This document contains no calculations or measurements, only machine-learned estimates of what each named method would give. Some random noise has been added.

If ML-r2SCAN is used for the N_Si substitutional defect at the interface of ZrGe on Si(001) (remark: an idealized interface), the resulting segregation energy (energy change on moving the dopant from inside the semiconductor to its most stable interface site) is -2.5 eV.
With exchange and correlation described by ML-r2SCAN, the dopant segregation energy (positive if the dopant prefers the semiconductor interior to every interface site) for an interface between Li and Ge(001) containing a single N atom replacing Ge (remark: an idealized interface) is about -4.5 eV.
We report the ML-r2SCAN dopant segregation energy (positive if the dopant prefers the semiconductor interior to every interface site) for one Zn atom in place of a host Si atom located at the Si(111)/Lu (hcp) boundary (remark: an idealized interface) as about -2.21 eV.
This section concerns NiAl (CsCl type) on Si(110) with the Mg-on-Si substitution at the interface (remark: an idealized interface), whose segregation energy (negative when the best interface site is more stable than a site inside the semiconductor) in ML-r2SCAN is -3.0 eV.
The best-site segregation energy obtained with ML-r2SCAN for the amorphous SiO1.22N0.52/Si(001) interface with one Sb atom in place of a host Si atom (remark: an idealized interface; a learned potential made the glass) is -0.29 eV.
The best-site segregation energy for the As_Si substitutional defect at the interface of SiGe(001) with an overlayer of amorphous Dy2O3 (remark: an idealized interface; a learned potential made the glass), according to ML-r2SCAN, is about -0.6 eV.
The ML-r2SCAN prediction for the minimum segregation energy (interface minus semiconductor interior, at the most favourable site) of an interstitial F atom sitting between the ScRh3 film and the Si(001) surface (remark: an idealized interface) is about -1.10 eV.
Entry for the Au interstitial at the interface of Nb6C5 (relaxed from COD 1536531) on Si(111) (remark: an idealized interface): ML-r2SCAN interface segregation energy = -3.0 eV.
The short answer is that the ML-r2SCAN segregation energy per atom (most stable interface position minus a position inside the semiconductor) for a single Ti interstitial at the interface that SiGe(001) forms with CoSi2 (remark: an idealized interface) is about -3.18 eV.
Note on an extra Ta atom between lattice sites at the plane of contact between NbB and Si(001) (remark: an idealized interface): bulk-to-interface transfer energy (dopant energy at the best interface site minus that in the semiconductor) with ML-r2SCAN is -3.3 eV.
In the case of an interstitial O atom sitting between the Sn film and the SiGe(001) surface (remark: an idealized interface), the interface segregation energy (lowest-energy interface site minus semiconductor bulk site) from ML-r2SCAN is -0.5 eV.
The entry for the Al_i defect at an interface site in the Ti2Pd3/SiGe(001) stack (remark: an idealized interface) records the ML-r2SCAN segregation energy (best interface site versus semiconductor bulk, negative values favour pile-up) as about -3.03 eV.
ML-r2SCAN segregation energy (minimum dopant energy over interface sites minus its energy within the semiconductor) for one Zn atom in an interstitial position at the interface that Si(110) forms with TaIr3 (remark: an idealized interface): about -2.20 eV.
For an extra Mo atom between lattice sites located at the Si(001)/Er5Si3 (Mn5Si3 type) boundary (remark: an idealized interface), the segregation energy (energy change on moving the dopant from inside the semiconductor to its most stable interface site) at the ML-r2SCAN level of theory is about -2.2 eV.
